crystal; symmetry; method; remark; result
(0 1 0)-oriented YRu2CP surface; #63; ML-DFT (r2SCAN); -; r2SCAN-calculated hydrogen adsorption energy ΔE_H -0.73 eV
Si0.73B0.27O0.607N0.839 glass; -; ML-r2SCAN+rVV10; a learned potential made the glass; formation energy relative to the pure elements -1.69 eV/atom